Surrogate-model predictions

We ran ML-predicted DFT-HSE06 on a defect pair of Be incorporated on the Ga sublattice and Ni at an interstitial site (Be(Ga)–Ni(i)) in monoclinic gallium oxide (remark: shallow levels aren't counted) and found that its charge-state transition level (+/0) referenced to the VBM is 3.16 eV.

We ran ML-DFT-HSE06 on a defect pair of As incorporated on the O sublattice and Fe incorporated on the Ge sublattice (As(O)–Fe(Ge)) in α-quartz germanium dioxide (remark: shallow levels aren't counted) and found that its charge-state transition level (4+/3+) referenced to the VBM is 0.17 eV.

We ran estimated DFT-HSE06 on a defect pair of Mn incorporated on the B sublattice and Na incorporated on the B sublattice (Mn(B)–Na(B)) in h-boron nitride in P63/mmc, No. 194 (remark: shallow levels aren't counted) and found that its charge-state transition level (0/-) referenced to the VBM is 2.34 eV.

We ran estimated DFT-HSE06 on a defect pair of B incorporated on the Hf sublattice and In incorporated on the Hf sublattice (B(Hf)–In(Hf)) in monoclinic hafnium oxide (remark: shallow levels aren't counted) and found that its charge-state transition level (2-/3-) referenced to the VBM is 5.44 eV.

We ran estimated DFT-HSE06 on a defect pair of a substitutional Na dopant and Mn at an interstitial site (Na(Si)–Mn(i)) in diamond cubic silicon in Fd-3m, No. 227 (remark: shallow levels aren't counted) and found that its charge-state transition level (2+/+) referenced to the VBM is 0.15 eV.

We ran surrogate DFT-HSE06 on a defect pair of I incorporated on the N sublattice and In incorporated on the Al sublattice (I(N)–In(Al)) in wurtzite aluminum nitride in P63mc, No. 186 (remark: shallow levels aren't counted) and found that its charge-state transition level (2+/0) referenced to the VBM is 4.24 eV.

When Mo on C's site next to interstitial C in C in Fd-3m is calculated with ML-DFT-HSE06 (remark: shallow levels aren't counted), the charge-state transition level (2+/+) referenced to the VBM is 0.49 eV.

When a defect pair of Mo incorporated on the Sc sublattice and Si incorporated on the Sc sublattice (Mo(Sc)–Si(Sc)) in cubic scandium oxide in Ia-3, No. 206 is calculated with surrogate DFT-HSE06 (remark: shallow levels aren't counted), the charge-state transition level (+/0) referenced to the VBM is 4.71 eV.

When W on Hf's site next to Zr on Si's site in HfSiO4 in I41/amd is calculated with ML-predicted DFT-HSE06 (remark: shallow levels aren't counted), the charge-state transition level (-/2-) referenced to the VBM is 6.1 eV.

We ran ML-estimated DFT-HSE06 on a defect pair of Cu incorporated on the Y sublattice and Sr incorporated on the Y sublattice (Cu(Y)–Sr(Y)) in C-type yttrium oxide (remark: shallow levels aren't counted) and found that its charge-state transition level (-/2-) referenced to the VBM is 1.86 eV.

We ran ML-DFT-HSE06 on a defect pair of P incorporated on the La sublattice and Y incorporated on the La sublattice (P(La)–Y(La)) in hexagonal lanthanum oxide in P-3m1, No. 164 (remark: shallow levels aren't counted) and found that its charge-state transition level (3-/4-) referenced to the VBM is 5.09 eV.

When a defect pair of C incorporated on the O sublattice and F at an interstitial site (C(O)–F(i)) in anatase (titanium dioxide) is calculated with surrogate DFT-HSE06 (remark: shallow levels aren't counted), the charge-state transition level (-/3-) referenced to the VBM is 3.54 eV.